Estimates for ideal, clean interfaces

{"compound": "bcc Ta(100)/tetragonal LaOF(001) interface", "method": "surrogate r2SCAN+rVV10", "remark": "this method failed a lab check: work of separation", "W_sep [J m⁻²]": 1.37}
{"compound": "hexagonal NbAu2(10-10)/monoclinic ZrO2(110) interface", "method": "surrogate r2SCAN+rVV10", "remark": "this method failed a lab check: work of separation", "W_sep [J m⁻²]": 2.61}
{"compound": "hexagonal Zn(10-10)/cubic NbC(100) interface", "method": "surrogate r2SCAN+rVV10", "W_sep [J m⁻²]": 1.48}
{"compound": "monoclinic Nb2Se(100)/cubic Yb(111) interface", "method": "surrogate r2SCAN+rVV10", "W_sep [J m⁻²]": 1.76}